hexagonal Be3Bi6Ga2O39Si6Ti6 [P6_3/m, no. 176], holmium dopant on a gallium site (HoGa); ML-r2SCAN with HSE06 band edges (remark: further charges may be stable; 4f levels left out); (+1/0) charge transition level above the VBM: 0.68 eV
hexagonal O9Sr4Ta2 [P6_3/m, no. 176], tungsten dopant on a tantalum site (WTa); ML-r2SCAN with HSE06 band edges (remark: further charges may be stable); (+1/0) charge transition level above the VBM: 4.16 eV
HoTaO4 [C2/c], Cl on O's site; ML-r2SCAN with HSE06 band edges (remark: further charges may be stable; 4f levels left out); (+1/0) charge transition level above the VBM: 4.33 eV
MgSeO3 [Pnma], F on O's site; ML-DD-RSH-CAM (remark: further charges may be stable); (+1/0) charge transition level above the VBM: 3.20 eV
monoclinic ordered Zr0.125Ti0.875O2 [C2/m, no. 12], zirconium-site vacancy (VZr); ML-HSE06 (remark: further charges may be stable); (+1/0) charge transition level above the VBM: 1.11 eV
tetragonal AlGa2Sb3 [I-4m2, no. 119], silicon dopant on a gallium site (SiGa); ML-r2SCAN with HSE06 band edges (remark: further charges may be stable); (+1/0) charge transition level above the VBM: 1.14 eV
orthorhombic magnesium orthoborate (Mg3(BO3)2) [Pnnm, no. 58], carbon dopant on an oxygen site (CO); ML-r2SCAN with HSE06 band edges (remark: further charges may be stable); (+1/0) charge transition level above the VBM: 2.36 eV
tetragonal Mg3O7Ti2 [I4/mmm, no. 139], titanium interstitial (Ti_i); ML-DD-RSH-CAM (remark: further charges may be stable); (+1/0) charge transition level above the VBM: 4.60 eV
MgZn3S4 [Pm], Sb on S's site; ML-r2SCAN+rVV10 with HSE06 band edges (remark: further charges may be stable); (+1/0) charge transition level above the VBM: 1.02 eV
orthorhombic ordered Sn0.75Ge0.25O2 [Immm, no. 71], antimony dopant on a tin site (SbSn); ML-r2SCAN with HSE06 band edges (remark: further charges may be stable); (+1/0) charge transition level above the VBM: 2.85 eV
monoclinic ordered In0.25Ga0.75N [Cm, no. 8], interstitial hydrogen (H_i); ML-r2SCAN with HSE06 band edges (remark: further charges may be stable); (+1/0) charge transition level above the VBM: 2.15 eV
orthorhombic CrO4Ta [Pna2_1, no. 33], oxygen-site vacancy (VO); ML-HSE06 (remark: further charges may be stable); (+1/0) charge transition level above the VBM: 2.81 eV
IrAs3 [Im-3], Mo on As's site; ML-HSE06 (remark: further charges may be stable); (+1/0) charge transition level above the VBM: 0.01 eV
orthorhombic osmium sesquisilicide (Os2Si3) [Pbcn, no. 60], interstitial hydrogen (H_i); ML-HSE06 (remark: further charges may be stable); (+1/0) charge transition level above the VBM: 1.47 eV
monoclinic yttrium pyrosilicate (Y2Si2O7) [C2/m, no. 12], magnesium dopant on an yttrium site (MgY); ML-DD-RSH-CAM (remark: further charges may be stable); (+1/0) charge transition level above the VBM: 1.01 eV
orthorhombic AgSTl [Pnma, no. 62], strontium dopant on a silver site (SrAg); ML-HSE06 (remark: further charges may be stable); (+1/0) charge transition level above the VBM: 1.22 eV